{"formula": "lutetium tantalate (LuTaO4)", "sg": "I41/a", "case": "yttrium dopant on a lutetium site (YLu), at the chemical potential limit most favorable to the defect", "xc": "ML-r2SCAN with HSE06 band edges", "remark": "further charges may be stable", "E_form (EF at midgap) [eV]": -0.1}
{"formula": "NbRh on 6H-SiC (000-1)", "xc": "ML-DFT-r2SCAN", "interface energy [J/m²]": 0.9}
{"formula": "TeCrO4", "sg": "Cc", "xc": "ML-DFT-r2SCAN", "electron effective mass [m_e]": 1.5}
{"formula": "amorphous Fe53Y47 oxide", "xc": "ML-r2SCAN+rVV10", "remark": "a learned potential made the glass", "Young modulus [GPa]": 106}
{"formula": "Ni0.51Nb0.49 glass", "xc": "ML-DFT-r2SCAN", "remark": "a learned potential made the glass", "formation energy [eV per atom]": 0.0}
{"formula": "amorphous Zr45Sn27Hf22Ba6 oxide", "xc": "ML-DFT-r2SCAN", "remark": "a learned potential made the glass", "εs": 19}
{"formula": "Sc2MgN", "sg": "P63/mmc", "xc": "ML-DFT-r2SCAN", "predicted band gap Eg [eV]": 0.0}
{"formula": "Pm-3m SrMg(100) on P63/mmc Ta4AlC3(0001), fit 2", "xc": "ML-r2SCAN+rVV10", "remark": "this method failed a lab check", "work of separation W_sep [J/m²]": 2.6}
{"formula": "BaSc2F8", "sg": "C2/m", "xc": "ML-DFT-r2SCAN", "remark": "without LO-TO splitting", "top zone-centre optical mode [cm-1]": 510}
{"formula": "HfThH12C14N4O4", "sg": "P-1", "xc": "ML-r2SCAN+rVV10", "electron effective mass [m_e]": 10}
{"formula": "Ca3CrO4", "sg": "P212121", "xc": "ML-r2SCAN+U and HSE06", "ε(0)": 13}
{"formula": "Ba (110)/TeO2 (100) interface", "xc": "ML-r2SCAN+rVV10 with HSE06 band edges", "barrier height ΦBn [eV]": 1.4}
{"formula": "ZnAl2O4 (100)/AlP (100) heterojunction, fit 2", "xc": "ML-r2SCAN+rVV10 with HSE06 band edges", "VBM of ZnAl2O4 relative to AlP [eV]": -2.6}
{"formula": "BaTl4Te3PtS2", "sg": "Cm", "case": "(111) slab", "xc": "ML-DFT-r2SCAN", "ionisation energy [eV]": 4.4}
{"formula": "LiGa (111)/Y6WO12 (10-11) contact", "xc": "ML-r2SCAN+rVV10 with HSE06 band edges", "remark": "this method failed a lab check", "barrier height ΦBn [eV]": 0.4}
{"formula": "TiAl (101)/Cu2ZnGeS4 (110) contact", "xc": "ML-r2SCAN+rVV10 with HSE06 band edges", "remark": "this method failed a lab check", "barrier height ΦBn [eV]": 0.6}